a-GaSe₉
functional: ML-r2SCAN+rVV10
remark: a learned potential made the glass
Young's modulus: 14.5 GPa